ML-DFT (r2SCAN) gives a-Fe₀.₅₁Ni₀.₃₈P₀.₁₁ (remark: a learned potential made the glass; the modulus is about 15% above a fully relaxed glass's) an elastic modulus (E) of 135 GPa.
ML-r²SCAN+rVV10 gives melt-quenched amorphous Nb₀.₇₄Ta₀.₂₆Ox (remark: a learned potential made the glass) an elastic modulus (E) of 70 GPa.
ML-r²SCAN+rVV10 gives melt-quenched amorphous Ti₀.₅₂Bi₀.₄₈O₁.₇₆ (remark: a learned potential made the glass) an elastic modulus (E) of 78 GPa.
ML-r²SCAN+rVV10 predicts that melt-quenched amorphous Bi₀.₅₈B₀.₃Zr₀.₁₂O₁.₅₆ (remark: a learned potential made the glass) has an elastic modulus (E) of 52 GPa.
ML-r²SCAN+rVV10 gives amorphous Sr34Zr31Ti22Lu13 oxide (remark: a learned potential made the glass) an elastic modulus (E) of 90 GPa.
ML-r²SCAN+rVV10 gives melt-quenched amorphous Si₀.₅₇Te₀.₂₉Ge₀.₁₄ (remark: a learned potential made the glass) an elastic modulus (E) of 55 GPa.
ML-r²SCAN+rVV10 gives melt-quenched amorphous Se₀.₆₉Ge₀.₁₅Te₀.₁Ga₀.₀₆ (remark: a learned potential made the glass) an elastic modulus (E) of 16 GPa.
ML-r²SCAN+rVV10 predicts that melt-quenched amorphous Si₀.₄B₀.₃₉Na₀.₂₁O₁.₄₉ (remark: a learned potential made the glass) has an elastic modulus (E) of 42 GPa.
ML-r²SCAN+rVV10 predicts that melt-quenched amorphous InSnZnOx (In:Sn:Zn = 56:32:12) (remark: a learned potential made the glass) has an elastic modulus (E) of 113 GPa.
ML-r²SCAN+rVV10 predicts that melt-quenched amorphous Te₀.₆₃Ge₀.₃₃As₀.₀₄ (remark: a learned potential made the glass) has an elastic modulus (E) of 23 GPa.
ML-DFT (r2SCAN) gives a-Fe₀.₅₁Mg₀.₃₁B₀.₁₈ (remark: a learned potential made the glass; the modulus is about 15% above a fully relaxed glass's) an elastic modulus (E) of 99 GPa.
ML-r²SCAN+rVV10 gives melt-quenched amorphous Se₀.₆₅Ti₀.₃₁Si₀.₀₄ (remark: a learned potential made the glass) an elastic modulus (E) of 37 GPa.
ML-DFT (r2SCAN) predicts that a-Al₀.₄Ca₀.₃₉Ti₀.₂₁ (remark: a learned potential made the glass; the modulus is about 15% above a fully relaxed glass's) has an elastic modulus (E) of 44 GPa.
ML-r²SCAN+rVV10 gives melt-quenched amorphous Si₀.₈₅Al₀.₀₈P₀.₀₇Ox (remark: a learned potential made the glass) an elastic modulus (E) of 68 GPa.
ML-r²SCAN+rVV10 gives melt-quenched amorphous Ge₀.₇Hf₀.₃Ox (remark: a learned potential made the glass) an elastic modulus (E) of 71 GPa.
ML-r²SCAN+rVV10 predicts that melt-quenched amorphous Al₀.₃₄Pb₀.₂₅Nb₀.₂₄La₀.₁₇O₁.₆₁ (remark: a learned potential made the glass) has an elastic modulus (E) of 66 GPa.
ML-r²SCAN+rVV10 gives melt-quenched amorphous Ti₀.₅₂Ge₀.₄₈Ox (remark: a learned potential made the glass) an elastic modulus (E) of 77 GPa.
ML-DFT (r2SCAN) predicts that a-Cu₀.₅Nb₀.₂₃Si₀.₁₉B₀.₀₈ (remark: a learned potential made the glass; the modulus is about 15% above a fully relaxed glass's) has an elastic modulus (E) of 138 GPa.
ML-r²SCAN+rVV10 predicts that melt-quenched amorphous B₀.₄₁Nb₀.₃₅Y₀.₂₄O₁.₈₅ (remark: a learned potential made the glass) has an elastic modulus (E) of 74 GPa.
ML-r²SCAN+rVV10 gives amorphous Si59Mg35B6 oxynitride with 27% N (remark: a learned potential made the glass) an elastic modulus (E) of 118 GPa.
ML-r²SCAN+rVV10 predicts that melt-quenched amorphous Se₀.₅₂Si₀.₂₈Ga₀.₂ (remark: a learned potential made the glass) has an elastic modulus (E) of 35 GPa.
ML-r²SCAN+rVV10 gives amorphous Si48Al24B15Sr13 oxide (remark: a learned potential made the glass) an elastic modulus (E) of 63 GPa.
ML-r²SCAN+rVV10 predicts that melt-quenched amorphous aluminum silicon oxynitride (Al₀.₇₂Si₀.₂₈O₀.₇₆₉N₀.₅₈) (remark: a learned potential made the glass) has an elastic modulus (E) of 186 GPa.
ML-r²SCAN+rVV10 predicts that amorphous Ge31Te44Se25 (remark: a learned potential made the glass) has an elastic modulus (E) of 19 GPa.
ML-DFT (r2SCAN) predicts that amorphous Fe33Co16Ta43W8 (remark: a learned potential made the glass; the modulus is about 15% above a fully relaxed glass's) has an elastic modulus (E) of 155 GPa.
ML-r²SCAN+rVV10 predicts that melt-quenched amorphous silicon zirconium oxynitride (Si₀.₈₆Zr₀.₁₄O₁.₆₈₇N₀.₂₀₉) (remark: a learned potential made the glass) has an elastic modulus (E) of 82 GPa.
ML-r²SCAN+rVV10 predicts that melt-quenched amorphous S₀.₇₆Ga₀.₂₂Ge₀.₀₂ (remark: a learned potential made the glass) has an elastic modulus (E) of 20 GPa.
ML-r²SCAN+rVV10 gives melt-quenched amorphous Ti₀.₄₉C₀.₄₇H₀.₀₄ (density 1.958 g/cm³) (remark: a learned potential made the glass) an elastic modulus (E) of 175 GPa.
ML-r²SCAN+rVV10 gives amorphous In61Sn25Y14 oxide (remark: a learned potential made the glass) an elastic modulus (E) of 113 GPa.
ML-r²SCAN+rVV10 predicts that melt-quenched amorphous As-Ga (22 at.% Ga, balance As) (remark: a learned potential made the glass) has an elastic modulus (E) of 43 GPa.
ML-r²SCAN+rVV10 gives melt-quenched amorphous Sn₀.₃₇Zn₀.₃₁Ga₀.₁₉Al₀.₁₃O₁.₅₃ (remark: a learned potential made the glass) an elastic modulus (E) of 120 GPa.
ML-r²SCAN+rVV10 predicts that melt-quenched amorphous silicon aluminum oxynitride (Si₀.₅₃Al₀.₄₇O₀.₈₄₆N₀.₆₁₃) (remark: a learned potential made the glass) has an elastic modulus (E) of 170 GPa.